Machine-learning estimates, not calculations

Crystal	Case	Method	Binding energy with pair and constituents neutral [eV]
hexagonal La2O3	first-neighbour pair formed by one N atom in an interstitial position and one F atom in place of a host O atom	ML-predicted HSE06	2.79